Source of all values: a machine-learned model estimating the named method's output, not calculations or measurements. Some random noise has been added.

Checked the ML-estimated HSE06 defect-defect binding energy for the nearest-neighbour configuration of a single Y atom replacing Si and Fe on the Si sublattice in SiGe (F-43m) (remark: all defects neutral) and got 1.1 eV.
For Cu(111) on TaN(11-20) (ε-TaN structure) with F at a coverage of 0.53 ML trapped beneath the film (remark: this method has passed no lab check, and failed one on pairs that react), the ML-estimated r2SCAN+rVV10 work of separation is about 1.0 J/m2.
Note on a pair of adjacent defects in Si comprising one Li atom in an interstitial position and Nb at a site normally held by Si (remark: all defects neutral): pairwise binding energy with ML-estimated HSE06 is 1.4 eV.
In the case of a single Mo interstitial trapped by the SbV complex in Si, the attachment energy (one extra neutral interstitial joining a neutral cluster, positive if bound) from ML-estimated HSE06 is 2.5 eV.
The ML-estimated r2SCAN result for the segregation energy (best interface site versus semiconductor bulk, negative values favour pile-up) of the Be-on-Si substitution at the interface of YTe on Si(111) (remark: an idealized interface) is -1.4 eV.
For a complex of the Cu interstitial and the Au_Zn substitutional defect at nearest-neighbour separation in zinc-blende ZnTe (remark: all defects neutral), we find the ML-estimated HSE06 defect-defect binding energy to be about 1.9 eV.
Entry for the Al3Sc(111)/CaF2(111) (fluorite structure) stack with 9.0 Cl atoms per square nanometre between the layers (remark: this method failed a lab check: a work of adhesion's change between two substrates): ML-estimated r2SCAN+rVV10 work of separation (relaxed, with the impurity staying on whichever surface gives the lower energy) = about 0.4 J/m2.
The ML-estimated HSE06 functional places the interstitial trapping energy (energy before capture minus energy after, neutral charge states throughout) for the complex formed when an interstitial Co atom joins a complex of one vacancy and four C on adjoining lattice sites in Si (Fd-3m) at about 1.17 eV.
When the Co-on-Cd substitution and the Se-on-Te substitution side by side in zinc-blende CdTe is treated with ML-estimated HSE06, the association energy (energy released on pairing, with all species neutral) is 0.4 eV.
Turning to the Si_Ge substitutional defect at the boundary between Ge(110) and a film of Mo3Si (remark: an idealized interface), the ML-estimated r2SCAN bulk-to-interface transfer energy (dopant energy at the best interface site minus that in the semiconductor) amounts to -0.2 eV.
Going by ML-estimated HSE06, the neutral-state binding energy for the nearest-neighbour pair of interstitial Ru and an extra W atom between lattice sites in ZnS (F-43m) should be 3.0 eV.
For the nearest-neighbour configuration of Si substituting for F and the vanadium-on-Ca substitution in CaF2 (Fm-3m), ML-estimated HSE06 gives the defect binding energy (pair and separate parts all uncharged, positive means bound) as 4.6 eV.
This section concerns Cu at an interstitial site as a nearest neighbour of the Mg-on-Ge substitution in SiGe, ordered as zinc blende (the real alloy is random) (remark: all defects neutral), whose defect-defect binding energy in ML-estimated HSE06 is 1.8 eV.
Method: ML-estimated HSE06; property: defect-defect binding energy; structure: the nearest-neighbour pair of Ba on a host lattice site and an extra Mo atom between lattice sites in germanium (remark: all defects neutral); value: 2.1 eV.
The ML-estimated r2SCAN+rVV10 number for the relaxed interfacial work of separation of Co(0001) on Mo2C(101) (ζ-Fe2N structure) with 11.8 atoms of H per square nanometre where the two meet (remark: this method has passed no lab check, and failed one on pairs that react) is 2.9 J/m2.
